formula  symmetry  case  theory  E_f [eV]
La2Cu5Co12  R-3m, no. 166  neutral cobalt vacancy, Co-rich limit  ML-r²SCAN  1.01
filled skutterudite SrPt4Ge12  -  neutral germanium vacancy, Ge-rich limit  ML-r²SCAN  1.32
YIn2B2  I4/mmm, no. 139  neutral indium vacancy, In-rich limit  ML-r²SCAN  -0.17
Cs2AgVSe4  Fddd  neutral Ag vacancy, Ag-rich  ML-r²SCAN+rVV10  1.26